* Y3Sc2Pa5Ge10O40 (space group C2): ML-r2SCANh electronic contribution to the dielectric constant 3.7
* Sr2BiInS5 (space group P21/m): ML-DFT (r2SCAN) electronic contribution to the dielectric constant 6.5
* GeBr (space group P21): ML-DFT (r2SCAN) electronic contribution to the dielectric constant 6.8
* Hf2TiO6 (space group Pmm2): ML-DFT (r2SCAN) electronic contribution to the dielectric constant 5.1
* RbAlH4 (space group Pnma): ML-DFT (r2SCAN) electronic contribution to the dielectric constant 2.5
* Ca5Mo2Re6O32 (space group P-1): ML-DFT (r2SCAN) electronic contribution to the dielectric constant 3.0
* Ba2TeSe2 (space group I4/mmm): ML-hybrid DFT (HSE06) electronic contribution to the dielectric constant 6.4
* TlIn4Al6IrO18 (space group P-31m): ML-hybrid DFT (HSE06) electronic contribution to the dielectric constant 3.8
* Gd2ZnF8 (space group I-4): ML-DFT (r2SCAN) ion-clamped dielectric constant (r²SCAN) 2.4
* Bi2Sn2Se5 (space group P-6m2): ML-DFT (r2SCAN) ion-clamped dielectric constant (r²SCAN) 21
* Hf7SiO16 (space group P-4m2): ML-DFT (r2SCAN) electronic contribution to the dielectric constant 4.5
* Ba3Tc2O7 (space group I4/mmm): ML-DFT (r2SCAN) ion-clamped dielectric constant (r²SCAN) 6.0
* AcAl(BO3)2 (space group R-3): ML-DFT (r2SCAN) electronic contribution to the dielectric constant 3.2
* Si3Ir2Te3 (space group P4_32_12): ML-DFT (r2SCAN) ion-clamped dielectric constant (r²SCAN) 16
* Rb2FeF5 (space group P6222): ML-hybrid DFT (HSE06) electronic contribution to the dielectric constant 2.1
* RbPt2S3 (space group R-3m): ML-DFT (r2SCAN) electronic contribution to the dielectric constant 7.1
* Al5In5Ag2Se16 (space group C2): ML-DFT (r2SCAN) ion-clamped dielectric constant (r²SCAN) 6.3
* Na4Mg3Se5 (space group Pnma): ML-DFT (r2SCAN) ion-clamped dielectric constant (r²SCAN) 4.1
* Ca3Al2O6 (space group C2/c): ML-DFT (r2SCAN) electronic contribution to the dielectric constant 3.1
* Sm2ZnNiO6 (space group P21/c): ML-hybrid DFT (HSE06) electronic contribution to the dielectric constant 6.2
* Ba3Al2As4 (space group Pnma): ML-HSEsol electronic contribution to the dielectric constant 8
* Sr2SiO4 (space group Pnma): ML-r2SCANh electronic contribution to the dielectric constant 2.8
* orthorhombic KNbO3: ML-DFT (r2SCAN) electronic contribution to the dielectric constant 4.8
* CdZn4O5 (space group I-4m2): ML-DFT (r2SCAN) electronic contribution to the dielectric constant 5.1